Machine-learning estimates for known or invented materials:

Within ML-r2SCAN+rVV10, Rb2CuN2H2 (Cmc21) is found to have a predicted bandgap of 0.44 eV. BaMgFe2O5 (P4/mmm, tetragonal) was studied in ML-r2SCAN+U, where its electron effective mass m* equals 5.0 m_e. the junction between β-Al0.25Ga1.75O3 and β-Ga2O3, (001) orientation, at the in-plane lattice constant of β-Al0.75Ga1.25O3 was studied in an ML model of a dielectric-dependent hybrid+SOC (remark: this method failed a lab check), where its band offset CBM(β-Ga2O3) − CBM(β-Al0.25Ga1.75O3) equals -0.20 eV. Within ML-r2SCAN+rVV10, amorphous Al51Si44N5 oxide (remark: a learned potential made the glass) is found to have a density of 2.67 g/cm³. Within ML-r²SCAN, Cs2Be2Ag4Ge2Se10S (Pm, monoclinic) is found to have a hole effective mass of 1.37 m_e. Mo(110) bonded to MoO3(100) was studied in ML-r2SCAN+rVV10 with HSE06 band edges, where its n-type Schottky barrier equals 0.34 eV. Sr3HfZr3Cu9O20 (P2/c, monoclinic) was studied in ML-HSE, where its predicted bandgap equals 3.00 eV. Within ML-r²SCAN, YScSe2Cl2 (P4_2/m, tetragonal) is found to have a r2SCAN high-frequency relative permittivity of 5.39.